Learned estimates of DFT results for materials that may not exist (not first-principles results).

[ML-r2SCAN+rVV10 with HSE06 band edges] MgTe(11-20) covered by Co2Si(001) (remark: this method failed a lab check): electron Schottky barrier = 1.41 eV
[ML-r2SCAN+rVV10 with HSE06 band edges] Pm-3m LaMg(100) on I-42d CuBSe2(110) (remark: this method failed a lab check): electron Schottky barrier = 1.19 eV
[ML-r2SCAN+rVV10 with HSE06 band edges] SrZnO2(001) covered by TiN(100) (remark: this method failed a lab check): electron Schottky barrier = 0.24 eV
[ML-r2SCAN+rVV10 with HSE06 band edges] Na2O(111) covered by Pt(111) (remark: this method failed a lab check): electron Schottky barrier = 2.74 eV
[ML-r2SCAN+rVV10 with HSE06 band edges] CTe(100) [Fm-3m] covered by VNi3(001) (remark: this method failed a lab check): electron Schottky barrier = 0.22 eV
[ML-r2SCAN+rVV10 with HSE06 band edges] SiGe(110) covered by YMg(110) (remark: this method failed a lab check): electron Schottky barrier = 0.61 eV
[ML-r2SCAN+rVV10 with HSE06 band edges] K2Se3(010) covered by Cu15Si4(100) (remark: this method failed a lab check): electron Schottky barrier = 0.23 eV
[ML-r2SCAN+rVV10 with HSE06 band edges] 6H SiC(0001)B covered by ZrB2(10-11) (remark: this method failed a lab check): electron Schottky barrier = 0.77 eV
[ML-r2SCAN+rVV10 with HSE06 band edges] Pm-3m TiTc(110) on Ia-3 Dy2O3(110) (remark: this method failed a lab check; 4f levels left out): electron Schottky barrier = 1.40 eV
[ML-r2SCAN+rVV10 with HSE06 band edges] Na2S(111) covered by MnAl(001) (remark: this method failed a lab check): electron Schottky barrier = 1.05 eV
[ML-r2SCAN+rVV10 with HSE06 band edges] Sb2Te3(0001) covered by MoSi2(101) (remark: this method failed a lab check): electron Schottky barrier = -0.16 eV
[ML-r2SCAN+rVV10 with HSE06 band edges] Bi2Te3(0001) covered by YGa2(0001) (remark: this method failed a lab check): electron Schottky barrier = -0.83 eV
[ML-r2SCAN+rVV10 with HSE06 band edges] InNbO4(110) covered by Au(111) (remark: this method failed a lab check): electron Schottky barrier = 2.00 eV
[ML-r2SCAN+rVV10 with HSE06 band edges] SrSnO3(010) covered by FePt(001) (remark: this method failed a lab check): electron Schottky barrier = 0.34 eV
[ML-r2SCAN+rVV10 with HSE06 band edges] SnO2(100) covered by NdGa2(0001) (remark: this method failed a lab check; 4f levels left out): electron Schottky barrier = -0.75 eV
[ML-r2SCAN+rVV10 with HSE06 band edges] I4/mcm Zr2Ni(211) on Fm-3m HfO2(111) (remark: this method failed a lab check): electron Schottky barrier = 1.29 eV
[ML-r2SCAN+rVV10 with HSE06 band edges] Lu2Si2O7(110) covered by Au(100), coincidence cell 2 (remark: this method failed a lab check): electron Schottky barrier = 3.09 eV
[ML-r2SCAN+rVV10 with HSE06 band edges] Pm-3m Sc3InN(110) on I-4 ZnGa2Te4(100) (remark: this method failed a lab check): electron Schottky barrier = 0.93 eV
[ML-r2SCAN+rVV10 with HSE06 band edges] Bi2Se3(0001) covered by Mg(0001) (remark: this method failed a lab check): electron Schottky barrier = -0.88 eV
[ML-r2SCAN+rVV10 with HSE06 band edges] Fm-3m Pd(110) on I-42d CuGaTe2(110) (remark: this method failed a lab check): electron Schottky barrier = 0.77 eV
[ML-r2SCAN+rVV10 with HSE06 band edges] ZnAl2Se4(100) covered by ErMg(100) (remark: this method failed a lab check; 4f levels left out): electron Schottky barrier = 1.09 eV
[ML-r2SCAN+rVV10 with HSE06 band edges] SiO2(101) [P41212] covered by Ag(100) (remark: this method failed a lab check): electron Schottky barrier = 3.33 eV
[ML-r2SCAN+rVV10 with HSE06 band edges] K2O(111) covered by HoMg(110) (remark: this method failed a lab check; 4f levels left out): electron Schottky barrier = 2.44 eV
[ML-r2SCAN+rVV10 with HSE06 band edges] P63/mmc AuSn(0001) on Fm-3m Rb2Te(110) (remark: this method failed a lab check): electron Schottky barrier = 0.94 eV
[ML-r2SCAN+rVV10 with HSE06 band edges] Fm-3m ThSe(100) on P63/mmc SrCuAs(0001) (remark: this method failed a lab check): electron Schottky barrier = 0.69 eV
[ML-r2SCAN+rVV10 with HSE06 band edges] TaRuSb(100) covered by Ti5Si4(001) (remark: this method failed a lab check): electron Schottky barrier = 0.49 eV
[ML-r2SCAN+rVV10 with HSE06 band edges] vacancy-ordered double perovskite Rb2PtI6(111) covered by NbAu2(10-10) (remark: this method failed a lab check): electron Schottky barrier = 0.05 eV
[ML-r2SCAN+rVV10 with HSE06 band edges] CuRhO2(10-14) covered by HfB2(10-11) (remark: this method failed a lab check): electron Schottky barrier = 1.28 eV
[ML-r2SCAN+rVV10 with HSE06 band edges] NaNO3(10-14) covered by LaSe(100) (remark: this method failed a lab check): electron Schottky barrier = 0.58 eV
[ML-r2SCAN+rVV10 with HSE06 band edges] Ga2AsP(100) [zincblende (110)] covered by ZrTe2(0001) (remark: this method failed a lab check): electron Schottky barrier = 1.44 eV
[ML-r2SCAN+rVV10 with HSE06 band edges] Ar(110) covered by Cu(110) (remark: this method failed a lab check): electron Schottky barrier = 3.47 eV
[ML-r2SCAN+rVV10 with HSE06 band edges] P-3m1 PdTe2(0001) on R-3m Sb2Te3(0001) (remark: this method failed a lab check): electron Schottky barrier = -0.01 eV